Values estimated by a neural network for possibly hypothetical materials (not first-principles results).

With ML-r2SCAN meta-GGA, we obtain for Mn2Ir4Ga2C in C2 a plasma energy of 2.28 eV.

Calculations on GaSb (100) with a NbC overlayer with ML-r2SCAN meta-GGA yield an interfacial energy γ of 1.14 J m-2.

Calculations on Ba₂MnSnTe₄ in P2/m, no. 10 with ML-r²SCAN and r²SCAN+rVV10 yield a static dielectric constant κ of 34.2.

With ML-HSE06 hybrid DFT, we obtain for Na3LiFeH6 in R3 an estimated energy gap of 3.53 eV.